compound  symmetry  functional  ε<sub>2</sub>^inter(0.5 eV)
Al1 Ni4 Pt1  F-43m  ML-r²SCAN  93